Rough figures, taken from calculations and perturbed at random

With approximate HSE06, we obtain for carbon replacing an oxygen atom next to a Ge_Al substitution in α-Al2O3 a neutral complex dissociation energy of 4.7 eV.

Calculations on manganese substituting for gallium next to tin at a gallium site in wurtzite GaN with approximate HSE06 yield a binding energy for all-neutral constituents of 2.11 eV.